# A fitted model's guesses for possibly hypothetical materials (not first-principles results)

Compound; Symmetry; Case; Functional; Remark; Result
Y2Co3Ag5; Ibam; -; ML-r2SCAN; -; Drude plasma energy ħΩ_p 2.76 eV
CuNiInGaTe4; I-4; -; ML-HSE06; -; estimated bandgap 0.73 eV
Ti2Ge; P-62m; (10-11) surface; ML-r2SCAN; -; surface energy γ 2.11 J/m²
Pd(001) on Si-ended CoSi(111) (FeSi structure); -; -; ML-r²SCAN+rVV10; this method failed a lab check; work of separation 4.02 J/m²
germanium–Zn0.4375Mg0.5625S0.6875Te0.3125 heterointerface, coherently strained to (001)-oriented Al0.375Ga0.625P; -; -; ML-HSE06 + SOC; this method failed a lab check; CBM of Zn0.4375Mg0.5625S0.6875Te0.3125 relative to Ge 0.09 eV
Lu2Mg2O5; Pna21; -; ML-r²SCAN+U; -; shear modulus of elasticity 76 GPa
SrMg2Sb2; I4/mmm; (001) face, from the bulk band edges; ML-HSE06; -; VBM depth below vacuum 2.71 eV
La3Mg on amorphous ZrO2; -; -; ML-r2SCAN; "a learned potential made the glass; this method failed a lab check"; Φ_m,eff 3.57 eV